Estimated by a model fitted to DFT

ML-estimated HSE06 hybrid DFT run on monoclinic HfO2 (P21/c), Y on Hf's site next to interstitial N finished: Eb (Y_Hf′ + N_i′′′ → (Y_Hf-N_i)′′′′, positive if bound) = -0.35 eV
ML-predicted HSE06 hybrid DFT run on calcium difluoride (Fm-3m, cubic), (Na_Ca–Cr_i) defect complex finished: Eb (Na_Ca^× + Cr_i^••• → (Na_Ca-Cr_i)^•••, positive if bound) = 0.93 eV
surrogate r2SCAN meta-GGA run on corundum aluminum(III) oxide, vacancy-assisted diffusion of substitutional W on Al sites, charge state -2 finished: migration barrier = 2.94 eV
ML-predicted HSE06 hybrid DFT run on alpha-quartz SiO2 (P3221), C on Si's site next to interstitial vanadium (V, which isn't a vacancy) (remark: shallow levels aren't counted) finished: charge-state transition level (-/0) under the CBM = 1.6 eV